Bi5KTe8 (P42/mcm) by ML-r2SCAN+rVV10 => modulus of rigidity (G) 13.8 GPa
AlAg6Ti (Fm-3m) by ML-r2SCAN => estimated electronic band gap 0.00 eV
amorphous Zr53Hf33La14 oxide by ML-r2SCAN+rVV10 (remark: a learned potential made the glass) => Young's modulus E 130 GPa
Ag2MoS4 (P-42m), at 300 K by ML-r2SCAN+rVV10 => isotopically pure lattice thermal conductivity 2.14 W/(m·K)
AgUO6P (P21/c) by ML-HSE06 => estimated electronic band gap 3.45 eV
AgYSrS3 (P21/m) by ML-r2SCAN+rVV10 (remark: without LO-TO splitting) => highest-frequency Γ mode without LO–TO splitting 295 cm^-1
glassy zinc indium tin oxide (In/(Zn+In+Sn) = 0.28, Sn/(Zn+In+Sn) = 0.16) by ML-r2SCAN+rVV10 (remark: a learned potential made the glass) => energy of formation -1.66 eV/atom
P63/mmc Ti(0001) on R-3m TlErS2(0001) by ML-r2SCAN+rVV10 (remark: this method failed a lab check) => ideal work of separation 1.10 J/m²
Au3Li(0 0 1) slab (I4/mmm) by ML-r2SCAN => surface energy γ 0.98 J/m²
Cd2Cu3Ge (P4132), (Cu_Ge + Ge_Cu) defect complex, charge: 0 by ML-r2SCAN => ΔE for site exchange of a nearby atom pair 0.61 eV
Zn0.5625Cd0.4375Se0.375Te0.625/InP0.5625As0.4375, (001) orientation, at the in-plane lattice constant of InP by ML-HSE06+SOC (remark: this method failed a lab check) => valence band offset ΔEv (positive if lower in InAs0.4375P0.5625) 0.10 eV
glassy In0.37S0.36Sn0.27 by ML-r2SCAN+rVV10 (remark: a learned potential made the glass) => density 5.39 g/cm^3
CoGe2S4 (C2) by ML-r2SCAN+rVV10 => estimated electronic band gap 0.80 eV
amorphous Sn50Ga21Ge19Si10 oxide by ML-r2SCAN+rVV10 (remark: a learned potential made the glass) => energy of formation -1.88 eV/atom
glassy lanthanum aluminum oxynitride (La0.53Al0.47O0.6N0.6) by ML-r2SCAN+rVV10 (remark: a learned potential made the glass) => density 5.17 g/cm^3
P-6m2 WC(10-10) on P63/mmc SrAgP(10-14), fit 2 by ML-r2SCAN+rVV10 with HSE06 band edges (remark: this method failed a lab check) => n-type Schottky barrier height 0.80 eV
LaSc/a-HfSiO4 by ML-r2SCAN (remark: a learned potential made the glass) => work of separation with slabs frozen at the interface geometry 2.98 J/m²
AlMg2CuSe4 (P-1), at 300 K by ML-r2SCAN+rVV10 => isotopically pure lattice thermal conductivity 2.89 W/(m·K)
InP0.5625As0.4375/AlSb0.6875As0.3125, (001) orientation, at the in-plane lattice constant of InAs0.25P0.75 by ML-HSE06+SOC (remark: this method failed a lab check) => valence band offset ΔEv (positive if lower in AlAs0.3125Sb0.6875) -0.35 eV
Cr2InVO6 (R3) by ML-r2SCAN => K0 215 GPa
CuRh2Y2 (C2/c) by ML-r2SCAN => estimated electronic band gap 0.00 eV
AlZn6LiO8 (P2/m) by ML-r2SCAN+rVV10 => K0 143 GPa
PbSn0.25Hf0.75O3/Sr0.5Ba0.5TiO3, (001) orientation, at the in-plane lattice constant of SrZr0.75Sn0.25O3 by an ML model of a dielectric-dependent hybrid+SOC (remark: this method failed a lab check) => conduction band offset ΔEc (positive if lower in PbHf0.75Sn0.25O3) -0.62 eV
CrDyGeO5(1 1 -1) slab (C2/c), from the bulk band edges by ML-r2SCAN (remark: 4f levels left out) => IP 5.60 eV